Estimated by a model fitted to DFT

diamond-cubic Ge in Fd-3m, interstitial Li next to interstitial O / ML-HSE06 / binding energy (positive if they attract) (Li_i(+1) + O_i(0) → Li_i–O_i(+1)) 0.38 eV
cubic CeO2, Ga_Ce-V_Ce complex / ML-estimated HSE06 (remark: shallow levels aren't counted) / CBM-referenced depth of ε(+1/0) 2.69 eV
Hf0.5Zr0.5O2 in hafnia's polar orthorhombic form, with Hf and Zr in alternate (001) planes, first-neighbour pair formed by a single Se atom replacing O and the Li_Hf substitutional defect / ML-predicted HSE06 (remark: shallow levels aren't counted) / (+1/-1) level measured from the valence band maximum 2.25 eV
β-Ga2O3, Al_Ga substitutional defect next to Na at a site normally held by Ga / ML-predicted HSE06 / energy released by the reaction Al_Ga(0) + Na_Ga(-2) → Al_Ga–Na_Ga(-2) 0.03 eV
wurtzite ZnO, Al in place of one Zn atom paired with C substituting for O / ML-HSE06 / binding energy (positive if they attract) (Al_Zn(+1) + C_O(0) → Al_Zn–C_O(+1)) -0.11 eV
monoclinic HfO2, complex of Si in place of one Hf atom and interstitial C / ML-estimated HSE06 (remark: shallow levels aren't counted) / energy of the -3/-4 transition above the valence band top 5.53 eV
rutile SnO2 in P42/mnm, Si atom occupying an O site beside Nb substituting for Sn / estimated HSE06 (remark: shallow levels aren't counted) / ε(+7/+5) above the valence band maximum 0.9 eV
InGaZnO4 in P2/m, Be on In's site next to interstitial Fe, an ordered alloy / surrogate HSE06 / pair binding energy (Be_In(0) + Fe_i(+3) → Be_In–Fe_i(+3)) 2.29 eV